cubic magnesium germanide (MgGe3) (Pm-3m) was studied in ML-DFT (r2SCAN), where its ρ(300 K) equals 17.9 μΩ-cm.
tetragonal intermetallic SrLaSn (I4/mmm) was studied in ML-DFT (r2SCAN), where its ρ(300 K) equals 141 μΩ-cm.
Within ML-DFT (r2SCAN), full-Heusler Ni2SnZr is found to have a ρ(300 K) of 54 μΩ-cm.
Within ML-DFT-PBEsol, Nb4CoAl5 (P4/mmm) is found to have a ρ(300 K) of 17.5 μΩ-cm.
Within ML-DFT-PBEsol, monoclinic BiPt6SbU (C2/m) is found to have a ρ(300 K) of 63 μΩ-cm.
Within ML-DFT (r2SCAN), tetragonal intermetallic NbV2Rh3 (P4/mmm) is found to have a ρ(300 K) of 22.3 μΩ-cm.
monoclinic intermetallic Sc2VZn (P21/m) was studied in ML-DFT (r2SCAN), where its ρ(300 K) equals 129 μΩ-cm.
Within ML-DFT (r2SCAN), orthorhombic zirconium aluminum carbide (Zr4AlC2) (Cmcm) is found to have a ρ(300 K) of 39.0 μΩ-cm.